Machine-learning estimates, not calculations

TaC in Fm-3m, Sr migration by the vacancy mechanism, rock-salt, on C's site, paired with a vacancy of C; ML-predicted r2SCAN; kinetic barrier to long-range diffusion: 4.04 eV
cassiterite (SnO2), Cu_Sn substitution paired with In in place of one Sn atom; ML-HSE06; complex binding energy for total charge -3: -0.47 eV
bixbyite Y2O3, N on the O sublattice next to substitutional Ga on the Y site; ML-HSE06; binding energy (positive if they attract) (Ga_Y(0) + N_O(+2) → Ga_Y–N_O(+2)): 1.5 eV
zinc-blende GaSb, Hf_Ga-O_i pair; ML-estimated HSE06; complex binding energy with E_F at mid-gap: 0.33 eV
β-Ga2O3 in C2/m, As substituting for Ga as a nearest neighbour of Mg at a site normally held by Ga; estimated HSE06; binding energy with pair and constituents neutral: 2.57 eV
rock-salt MgO, nearest-neighbor pair of a Na atom occupying a Mg site and a Ge atom occupying a Mg site; ML-estimated HSE06; binding energy evaluated at the valence band's top: 0.69 eV
rutile TiO2, vacancy of Ti next to interstitial K; estimated HSE06; binding energy (positive if they attract) (v_Ti(-2) + K_i(+1) → v_Ti–K_i(-1)): 1.04 eV
low quartz (SiO2), Si_O-F_i pair; estimated HSE06; fixed-charge binding energy (q = +4): 4.22 eV
wurtzite AlN, Te on N's site next to a vacancy of N; ML-predicted HSE06 (remark: shallow levels aren't counted); (+2/+1) level measured from the valence band maximum: 3.37 eV
monoclinic ZrO2, In on Zr's site next to Zn on Zr's site; ML-HSE06; binding energy (positive if they attract) (In_Zr(+1) + Zn_Zr(+1) → In_Zr–Zn_Zr(+2)): 0.63 eV
α-Al2O3, Re on Al's site next to a vacancy of Al; ML-HSE06; reaction energy gain for Re_Al(0) + v_Al(-3) → Re_Al–v_Al(-3): 0.45 eV
ZnS, -2 state of Ti_Zn–V_Zn pair, zinc-blende; surrogate HSE06; long-range migration barrier: 1.63 eV
SiC in F-43m, Sn(C) diffusing via V(C) with charge -1, 3C; surrogate HSE06; migration barrier: 5.74 eV
HfSiO4 in I41/amd, Sn atom occupying a Hf site beside Ba replacing a Hf atom; ML-estimated HSE06 (remark: shallow levels aren't counted); transition level above valence band (+2/+1): 0.03 eV
Si (silicon), defect pair of Cr at an interstitial site and vanadium at an interstitial site; ML-estimated HSE; E_bind (isolated defects minus complex) for E_F = E_v + E_g/2: 0.62 eV
zinc-blende ZnSe, N_Se-O_i pair; ML-estimated HSE06; reaction energy gain for N_Se(-1) + O_i(+1) → N_Se–O_i(0): 1.17 eV
diamond, N on C's site next to interstitial Li; surrogate HSE06 (remark: shallow levels aren't counted); transition level above valence band (+2/+1): 1.07 eV
polar orthorhombic HfO2, W_Hf-H_i complex; ML-HSE06; binding energy (positive if they attract) (between neutral defects): 1.81 eV
zinc-blende GaP, first-neighbour pair formed by Se substituting for P and the V_Ga defect; ML-HSE06; energy gain upon Se_P(+1) + v_Ga(-1) → Se_P–v_Ga(0): 1.12 eV
InGaZnO4 in P2/m, nearest-neighbour pair of Co at an interstitial site and one Mn atom in place of a host Zn atom, an ordered alloy; ML-predicted HSE06; binding energy (positive if they attract) (Mn_Zn(0) + Co_i(+2) → Mn_Zn–Co_i(+2)): 0.34 eV
CaF2 in Fm-3m, Na occupying one Ca site adjacent to a single N interstitial; estimated HSE06; binding energy (positive if they attract) (between neutral defects): 3.32 eV
wurtzite GaN, P interstitial with charge +1; ML-estimated HSE06; rate-limiting migration barrier: 1.33 eV
wurtzite ZnO, complex of Mg replacing a Zn atom and a Cl interstitial; estimated HSE06; binding energy (positive if they attract) (between neutral defects): 0.13 eV
β-Si3N4, complex of hafnium substituting for silicon and a chromium interstitial; ML-HSE06; binding energy (positive if they attract) (Hf_Si(0) + Cr_i(+1) → Hf_Si–Cr_i(+1)): 0.53 eV
zinc-blende CdTe in F-43m, C substituting for Te paired with Zr substituting for Cd at nearest-neighbour distance; ML-predicted HSE06; binding energy (positive if they attract) (C_Te(-2) + Zr_Cd(+2) → C_Te–Zr_Cd(0)): 1.47 eV
hexagonal La2O3, complex of Zr at a La site and an extra, interstitial Na atom; ML-HSE06; binding energy (positive if they attract) (Fermi level at mid-gap): 0.28 eV
zinc-blende indium phosphide, interstitial vanadium diffusion, singly positive; estimated HSE06; migration barrier: 1.06 eV
bixbyite In2O3 in Ia-3, complex of S in place of one O atom and S on the O site; ML-HSE06 (remark: shallow levels aren't counted); thermodynamic +4/+2 level above the valence band: 0.92 eV
2H-WSe2, zirconium at a tungsten site beside tungsten at a selenium site; estimated HSE06; defect-pair binding energy for W_Se(0) + Zr_W(-1) → W_Se–Zr_W(-1): 0.08 eV
argutite (GeO2), Ag_Ge-Si_O pair; ML-predicted HSE06; binding energy with the Fermi level at mid-gap: 5.04 eV